# ML estimates for materials that may not exist (not first-principles results)

According to ML-DFT (r2SCAN), a (013) slab of orthorhombic LaSr₂Ga₄ intermetallic [Immm] has a work function of 3.0 eV.
At the ML-DFT (r2SCAN) level, the orthorhombic magnesium lanthanum silicide MgLa₂Si₃ (001) surface [Fddd] shows a work function of 3.1 eV.